Machine-learning estimates for known or invented materials (not simulated directly).

At the ML-r2SCAN meta-GGA level, ZrIrBi (P-62m) shows an Im ε_inter at ħω = 5 eV of 12.8. At the ML-r2SCAN meta-GGA level, Ca₃Co₂Ir₃Si₆Sn₆ (Cmcm) shows an Im ε_inter at ħω = 5 eV of 10.3. According to ML-r2SCAN meta-GGA, Ba₂GaGePd₆ (C2/m) has an Im ε_inter at ħω = 5 eV of 4.22. According to ML-r2SCAN meta-GGA, CaMgN (P4/mmm) has an Im ε_inter at ħω = 5 eV of 3.79. According to ML-r2SCAN meta-GGA, Cu₂NTi₄ (Fd3̄m) has an Im ε_inter at ħω = 5 eV of 8.5. According to ML-r2SCAN meta-GGA, BiFePd₆Sn (I4mm) has an Im ε_inter at ħω = 5 eV of 6.26. At the ML-r2SCAN meta-GGA level, Ag₅La₅Sn₂ (C2) shows an Im ε_inter at ħω = 5 eV of 6.71. According to ML-r2SCAN meta-GGA, Rh₃S₈ (R3̄) has an Im ε_inter at ħω = 5 eV of 8.00. At the ML-r2SCAN meta-GGA level, Ni₂Pd₃Pt₂ (C2/m) shows an Im ε_inter at ħω = 5 eV of 5.02. According to ML-r2SCAN meta-GGA, Fe7B24Mo4Ru (Amm2) has an Im ε_inter at ħω = 5 eV of 10.5. At the ML-r2SCAN meta-GGA level, CaPdSbTi (P3) shows an Im ε_inter at ħω = 5 eV of 7.53. At the ML-r2SCAN meta-GGA level, Fe₅Mn₅NiPdPt₈ (C2/m) shows an Im ε_inter at ħω = 5 eV of 6.75.